Estimated by a model fitted to DFT

Task: estimate the ML-HSE06 result for Li substituting for Al immediately neighbouring a single Na atom replacing Al in α-Al2O3 (R-3c).
Answer: defect-pair binding energy for Li_Al(-2) + Na_Al(-2) → Li_Al–Na_Al(-4) -1.69 eV

Task: estimate the ML-predicted HSE06 result for the first-neighbour pair formed by substitutional Sr on the Si site and C at a site normally held by N in sinoite (Si2N2O).
Answer: pair binding energy at total charge -2 -0.01 eV